Sc3In5 [Cmcm] was studied in ML-DFT-r2SCAN, where its electron-phonon resistivity at 300 K equals 38.9 uOhm cm. Within ML-DD-RSH-CAM, a substitutional silicon impurity at the phosphorus site in zinc diphosphide (ZnP₂) [No. 96] (remark: further charges may be stable) is found to have an ε(0/-1) − Ev of 0.87 eV.